Output of a DFT surrogate for possibly hypothetical materials (not first-principles results).

orthorhombic Pt₂Ge₃(100) on a hexagonal gallium nitride (101̄0) substrate by ML-r2SCAN+rVV10 with HSE06 band edges (remark: this method failed a lab check) => Schottky barrier height for electrons 1.31 eV
LiAl₅Te₈ (lithium aluminum telluride) [P4̄2m] by ML-r2SCAN+rVV10 => shear modulus 17.5 GPa
Ac1 Ba1 O6 Sc1 Zr1 [P1] by ML-r2SCAN+U and HSE06 => static dielectric constant κ 34.1
BaAl₂Au₂F₁₄ (barium aluminum gold fluoride) [Aem2] by ML-DFT (r2SCAN) (remark: without LO-TO splitting) => highest optical phonon frequency at Γ 719 cm-1
amorphous Y51Te37Hf12 oxide by ML-r2SCAN with HSE06's shift (remark: a learned potential made the glass; this method failed a lab check) => predicted Tauc-plot optical bandgap 3.95 eV
C14Li16Ag2F6N6O8S2 [C2/m], (001) surface, from the bulk band edges by ML-hybrid DFT (HSE06) => E_vac − E_VBM 6.04 eV
BeAsAuSe3 [P-1] by ML-DFT (r2SCAN) => ΔE_f -0.31 eV/atom
intermetallic Sr₂PdZn [R3m] by ML-r2SCAN+rVV10 => K_0 25.8 GPa
Ba2GeO4 [P-62m] by ML-hybrid DFT (HSE06) => predicted energy band gap 5.35 eV
Hf₆Sn₂B (hafnium tin boride) [P6̄2m] by ML-DFT (r2SCAN) => ρ(300 K) 35.6 uOhm cm
Mn2Fe10CuHg2O12 [Cmmm] by ML-DFT (r2SCAN) => predicted energy band gap 0.00 eV
As1 Mg8 N12 P3 [Imm2] by ML-hybrid DFT (HSE06) => electronic contribution to the dielectric constant 4.30
CaCrO₄ (calcium chromium oxide) [I4₁/amd], calcium vacancy diffusion, ion charge: 3, path: the easiest by ML-HSE06 on a learned potential's paths => activation barrier for hopping 1.53 eV
Al3 Be2 Li3 S10 Zn2 [Pna2₁] by ML-r2SCAN, without spin-orbit coupling, over all directions => electron effective mass m* 0.46 m_0
Hf1 Mn2 O7 P1 [Cm], (101̄) surface, from the bulk band edges by ML-r2SCAN+U => E_vac − E_VBM 6.05 eV
C₁₂H₈Ni₂O₆ [P2₁/c], (010) surface, from the bulk band edges by ML-r2SCAN+rVV10 => E_vac − E_VBM 5.56 eV